{"formula": "cubic dysprosium dihydride (111) on top of tetragonal calcium molybdate (001)", "xc": "ML-r²SCAN+rVV10 with HSE06 band edges", "remark": "this method failed a lab check; 4f levels left out", "n-type barrier height [eV]": 0.4}
{"formula": "P63/mmc Er(0001) on Fdd2 PdF4(100)", "xc": "ML-r²SCAN+rVV10 with HSE06 band edges", "remark": "this method failed a lab check; 4f levels left out", "n-type barrier height [eV]": 1.0}
{"formula": "rhombohedral bismuth(0001) on top of orthorhombic copper selenophosphate (110)", "xc": "ML-r²SCAN+rVV10 with HSE06 band edges", "remark": "this method failed a lab check", "n-type barrier height [eV]": 0.4}
{"formula": "hexagonal molybdenum phosphide (10-11) on top of rhombohedral strontium cyanamide (01-12)", "xc": "ML-r²SCAN+rVV10 with HSE06 band edges", "remark": "this method failed a lab check", "n-type barrier height [eV]": 1.7}
{"formula": "Fm-3m Ag(110) on Pm-3m SrTiO3(100)", "xc": "ML-r²SCAN+rVV10 with HSE06 band edges", "remark": "this method failed a lab check", "n-type barrier height [eV]": 0.2}
{"formula": "cubic niobium-tin(100) on top of rhombohedral LaCuO2(01-12)", "xc": "ML-r²SCAN+rVV10 with HSE06 band edges", "remark": "this method failed a lab check", "n-type barrier height [eV]": 1.2}
{"formula": "cubic NbRh3(100) on top of cubic boron nitride (110), fit 3", "xc": "ML-r²SCAN+rVV10 with HSE06 band edges", "remark": "this method failed a lab check", "n-type barrier height [eV]": 3.1}
{"formula": "cubic rhodium silicide (100) on top of orthorhombic germanium selenide (001)", "xc": "ML-r²SCAN+rVV10 with HSE06 band edges", "remark": "this method failed a lab check", "n-type barrier height [eV]": 0.9}
{"formula": "hexagonal tantalum diboride (0001) on top of tetragonal calcium molybdate (001)", "xc": "ML-r²SCAN+rVV10 with HSE06 band edges", "remark": "this method failed a lab check", "n-type barrier height [eV]": 0.5}
{"formula": "hexagonal PtSb(10-11) on top of tetragonal zinc fluoride (100)", "xc": "ML-r²SCAN+rVV10 with HSE06 band edges", "remark": "this method failed a lab check", "n-type barrier height [eV]": 1.6}
{"formula": "Fm-3m YB12(110) on P-3m1 Cs2PtC2(10-10)", "xc": "ML-r²SCAN+rVV10 with HSE06 band edges", "remark": "this method failed a lab check", "n-type barrier height [eV]": 1.4}
{"formula": "orthorhombic Pd2B(101) on top of cubic barium oxide (100)", "xc": "ML-r²SCAN+rVV10 with HSE06 band edges", "remark": "this method failed a lab check", "n-type barrier height [eV]": 1.7}
{"formula": "hexagonal tantalum diboride (10-11) on top of tetragonal CdZnTe2(100) [zincblende (110)]", "xc": "ML-r²SCAN+rVV10 with HSE06 band edges", "remark": "this method failed a lab check", "n-type barrier height [eV]": 0.5}
{"formula": "cubic PrCd(110) on top of orthorhombic indium oxyfluoride (101)", "xc": "ML-r²SCAN+rVV10 with HSE06 band edges", "remark": "this method failed a lab check; 4f levels left out", "n-type barrier height [eV]": -0.4}
{"formula": "tetragonal indium(001) on top of tetragonal palladium sulfide (001)", "xc": "ML-r²SCAN+rVV10 with HSE06 band edges", "remark": "this method failed a lab check", "n-type barrier height [eV]": -0.2}
{"formula": "Fd-3m ZrMo2(110) on P63mc InN(10-10)", "xc": "ML-r²SCAN+rVV10 with HSE06 band edges", "remark": "this method failed a lab check", "n-type barrier height [eV]": -0.8}
{"formula": "hexagonal Ta4AlC3(0001) on top of orthorhombic indium monosulfide (010)", "xc": "ML-r²SCAN+rVV10 with HSE06 band edges", "remark": "this method failed a lab check", "n-type barrier height [eV]": 0.8}
{"formula": "orthorhombic chromium monoboride (010) on top of cubic calcium selenide (100), fit 2", "xc": "ML-r²SCAN+rVV10 with HSE06 band edges", "remark": "this method failed a lab check", "n-type barrier height [eV]": 0.6}
{"formula": "orthorhombic ditungsten carbide (101) on top of hexagonal SrCuAs(10-10)", "xc": "ML-r²SCAN+rVV10 with HSE06 band edges", "remark": "this method failed a lab check", "n-type barrier height [eV]": 0.6}
{"formula": "hexagonal yttrium diboride (11-20) on top of cubic copper(I) iodide (110)", "xc": "ML-r²SCAN+rVV10 with HSE06 band edges", "remark": "this method failed a lab check", "n-type barrier height [eV]": 1.4}
{"formula": "P6/mmm TaB2(0001) on Fm-3m CaO(100)", "xc": "ML-r²SCAN+rVV10 with HSE06 band edges", "remark": "this method failed a lab check", "n-type barrier height [eV]": 1.3}
{"formula": "cubic iridium(111) on top of rhombohedral iron borate (0001)", "xc": "ML-r²SCAN+rVV10 with HSE06 band edges", "remark": "this method failed a lab check", "n-type barrier height [eV]": 1.1}
{"formula": "cubic ThRh3(110) on top of orthorhombic LaOS(110)", "xc": "ML-r²SCAN+rVV10 with HSE06 band edges", "remark": "this method failed a lab check", "n-type barrier height [eV]": 1.4}
{"formula": "P6/mmm TaB2(0001) on P-62m CaAgAs(10-10)", "xc": "ML-r²SCAN+rVV10 with HSE06 band edges", "remark": "this method failed a lab check", "n-type barrier height [eV]": -0.1}